Task: estimate the ML model of the study of adsorption in HSE06 (starting from r²SCAN's structures) result for the (110) surface of Bi3ReO8 (I213).
Answer: adsorption energy of S by HSE06 0.98 eV

Task: estimate the ML-r²SCAN+U result for K₂TaTiFe₃O₁₀ (P1).
Answer: mean electron mass 14.6 electron masses

Task: estimate the ML-r²SCAN+rVV10 result for Pca21 HfO2(110) on I4/mmm Pt2Si(112) (remark: this method failed a lab check).
Answer: work of separation 1.68 J/m²

Task: estimate the ML-r²SCAN+rVV10 result for ZrO₂-SiO₂-Al₂O₃ glass (35.8 mol% SiO₂ and 5.3 mol% Al₂O₃, balance ZrO₂) (remark: a learned potential made the glass).
Answer: Young's modulus 107 GPa

Task: estimate the ML-r²SCAN result for the (101) surface of MnGe4 (Fmmm).
Answer: work function 4.43 eV

Q: What does ML-r²SCAN+rVV10 give for Hf₀.₉₃Y₀.₀₇O₁.₂N₀.₅₁ glass (remark: a learned potential made the glass)?
A: The density is 9.60 g/cm³.

Q: What does ML-r²SCAN with hybrid band edges give for the tungsten disulfide monolayer–a-Tm₂O₃ interface (remark: a learned potential made the glass; this method failed a lab check; 4f levels left out)?
A: The electron barrier is 2.90 eV.

Q: What does ML-r²SCAN give for W₇Bi (Fm3̄m)?
A: The shear modulus is 102 GPa.

Q: What does ML-RPBE give for the (010) surface plane of CuAu₄Sn (Pmmm)?
A: The adsorption energy of O by RPBE is 1.90 eV.

Task: estimate the ML model of the study of a defect (r²SCAN, against HSE06's band edges) result for a hydrogen interstitial (Hᵢ) in Mg₃Al₂N₄ (C2/c) (remark: further charges may be stable).
Answer: defect's formation energy in mid-gap, under the growth that favours it 1.10 eV

Q: What does ML-r²SCAN give for Sc₄InC₂Bi (P6̄m2)?
A: The shear modulus is 59 GPa.

Task: estimate the ML-r²SCAN+rVV10 result for amorphous Al40Au32Si28 oxide (remark: a learned potential made the glass).
Answer: density 4.78 g/cm³